{"compound": "InGaAs (In content 25%)–SiGe (Ge content 56.25%) heterointerface on a (110) InP substrate", "method": "ML-HSE06 + spin-orbit coupling", "remark": "this method failed a lab check", "electron barrier from In0.25Ga0.75As into Si0.4375Ge0.5625 [eV]": 0.1}
{"compound": "In0.875Ga0.125As0.8125P0.1875–InAlP (In content 87.5%) heterointerface on a (001) InP substrate", "method": "ML-HSE06 + spin-orbit coupling", "remark": "this method failed a lab check", "electron barrier from In0.875Ga0.125As0.8125P0.1875 into In0.875Al0.125P [eV]": 0.5}
{"compound": "CdSe/AlAs on GaSb(110)", "method": "ML-HSE06 + spin-orbit coupling", "remark": "this method failed a lab check", "electron barrier from CdSe into AlAs [eV]": 0.6}
{"compound": "HgMgTe (Hg content 18.75%)–InSbP (P content 75%) heterointerface on a (110) InP substrate", "method": "ML-HSE06 + spin-orbit coupling", "remark": "this method failed a lab check", "electron barrier from Hg0.1875Mg0.8125Te into InSb0.25P0.75 [eV]": -0.5}
{"compound": "ZnMgSe (Zn content 6.25%)–In0.3125Al0.6875P0.5625Sb0.4375 heterointerface on a (001) GaAs substrate", "method": "ML-HSE06 + spin-orbit coupling", "remark": "this method failed a lab check", "electron barrier from Zn0.0625Mg0.9375Se into In0.3125Al0.6875P0.5625Sb0.4375 [eV]": -0.2}
{"compound": "Hg0.1875Cd0.8125S0.0625Te0.9375–Hg0.625Mg0.3125Cd0.0625Te heterointerface on a (001) Hg0.1875Mg0.8125Te substrate", "method": "ML-HSE06 + spin-orbit coupling", "remark": "this method failed a lab check", "electron barrier from Hg0.1875Cd0.8125S0.0625Te0.9375 into Hg0.625Mg0.3125Cd0.0625Te [eV]": -0.1}
{"compound": "CdMgS (Cd content 93.75%)–Zn0.125Cd0.25Mg0.625Se heterointerface on a (001) InP substrate", "method": "ML-HSE06 + spin-orbit coupling", "remark": "this method failed a lab check", "electron barrier from Cd0.9375Mg0.0625S into Zn0.125Cd0.25Mg0.625Se [eV]": 0.7}
{"compound": "SiGe (Ge content 96.875%)–Ge heterointerface on a (001) Au substrate", "method": "ML-HSE06 + spin-orbit coupling", "remark": "this method failed a lab check", "electron barrier from Si0.03125Ge0.96875 into Ge [eV]": 0.0}
{"compound": "CdSTe (Te content 6.25%)–InAlAs (In content 6.25%) heterointerface on a (110) InP substrate", "method": "ML-HSE06 + spin-orbit coupling", "remark": "this method failed a lab check", "electron barrier from CdS0.9375Te0.0625 into In0.0625Al0.9375As [eV]": 0.9}
{"compound": "GaAsP (P content 37.5%)–ZnSe heterointerface on a (001) In0.5Ga0.5P substrate", "method": "ML-HSE06 + spin-orbit coupling", "remark": "this method failed a lab check", "electron barrier from GaAs0.625P0.375 into ZnSe [eV]": -0.1}
{"compound": "Al0.875Ga0.125As0.9375P0.0625–AlGaSb (Al content 75%) heterointerface on a (001) GaAs substrate", "method": "ML-HSE06 + spin-orbit coupling", "remark": "this method failed a lab check", "electron barrier from Al0.875Ga0.125As0.9375P0.0625 into Al0.75Ga0.25Sb [eV]": -0.1}
{"compound": "In0.0625Al0.4375Ga0.5N–In0.125Al0.75Ga0.125N heterointerface on a (10−10) AlN substrate", "method": "ML-HSE06 + spin-orbit coupling", "remark": "this method failed a lab check", "electron barrier from In0.0625Al0.4375Ga0.5N into In0.125Al0.75Ga0.125N [eV]": 0.1}
{"compound": "SiGe (Ge content 43.75%)–Zn0.25Mg0.75S0.6875Se0.3125 heterointerface on a (001) Si0.75Ge0.25 substrate", "method": "ML-HSE06 + spin-orbit coupling", "remark": "this method failed a lab check", "electron barrier from Si0.5625Ge0.4375 into Zn0.25Mg0.75S0.6875Se0.3125 [eV]": 0.3}
{"compound": "SiGe (Ge content 90.625%)–SiGe (Ge content 15.625%) heterointerface on a (001) Si substrate", "method": "ML-HSE06 + spin-orbit coupling", "remark": "this method failed a lab check", "electron barrier from Si0.09375Ge0.90625 into Si0.84375Ge0.15625 [eV]": -0.3}
{"compound": "In0.25Ga0.75N/In0.1875Al0.8125N on GaN(10−10)", "method": "ML-HSE06 + spin-orbit coupling", "remark": "this method failed a lab check", "electron barrier from In0.25Ga0.75N into In0.1875Al0.8125N [eV]": 0.9}
{"compound": "In0.8125Ga0.1875As/Al0.3125Ga0.6875As0.375Sb0.625 on In0.5625Al0.4375As(001)", "method": "ML-HSE06 + spin-orbit coupling", "remark": "this method failed a lab check", "electron barrier from In0.8125Ga0.1875As into Al0.3125Ga0.6875As0.375Sb0.625 [eV]": 1.0}
{"compound": "Al0.8125Ga0.1875As0.25Sb0.75–AlAsSb (Sb content 50%) heterointerface on a (001) GaSb substrate", "method": "ML-HSE06 + spin-orbit coupling", "remark": "this method failed a lab check", "electron barrier from Al0.8125Ga0.1875As0.25Sb0.75 into AlAs0.5Sb0.5 [eV]": -0.2}
{"compound": "In0.0625Ga0.9375As0.4375P0.5625/GaSb on GaSb(110)", "method": "ML-HSE06 + spin-orbit coupling", "remark": "this method failed a lab check", "electron barrier from In0.0625Ga0.9375As0.4375P0.5625 into GaSb [eV]": 0.9}
{"compound": "Mg0.3125Cd0.0625Zn0.625O/Mg0.375Cd0.25Zn0.375O on ZnO(0001)", "method": "ML-HSE06 + spin-orbit coupling", "remark": "this method failed a lab check", "electron barrier from Mg0.3125Cd0.0625Zn0.625O into Mg0.375Cd0.25Zn0.375O [eV]": -0.4}
{"compound": "InGaAs (In content 6.25%)–Al0.75Ga0.25As0.9375Sb0.0625 heterointerface on a (001) GaAs substrate", "method": "ML-HSE06 + spin-orbit coupling", "remark": "this method failed a lab check", "electron barrier from In0.0625Ga0.9375As into Al0.75Ga0.25As0.9375Sb0.0625 [eV]": 0.3}
{"compound": "InGaAs (In content 50%)–In0.6875Al0.25Ga0.0625As0.9375Sb0.0625 heterointerface on a (001) InP substrate", "method": "ML-HSE06 + spin-orbit coupling", "remark": "this method failed a lab check", "electron barrier from In0.5Ga0.5As into In0.6875Al0.25Ga0.0625As0.9375Sb0.0625 [eV]": 0.1}
{"compound": "ZnCdSe (Zn content 50%)–AlAsSb (Sb content 37.5%) heterointerface on a (001) InP substrate", "method": "ML-HSE06 + spin-orbit coupling", "remark": "this method failed a lab check", "electron barrier from Zn0.5Cd0.5Se into AlAs0.625Sb0.375 [eV]": 0.7}
{"compound": "In0.1875Al0.1875Ga0.625N–AlN heterointerface on a (0001) GaN substrate", "method": "ML-HSE06 + spin-orbit coupling", "remark": "this method failed a lab check", "electron barrier from In0.1875Al0.1875Ga0.625N into AlN [eV]": 1.6}
{"compound": "Si/Si0.09375Ge0.90625 on Si0.5Ge0.5(001)", "method": "ML-HSE06 + spin-orbit coupling", "remark": "this method failed a lab check", "electron barrier from Si into Si0.09375Ge0.90625 [eV]": 0.7}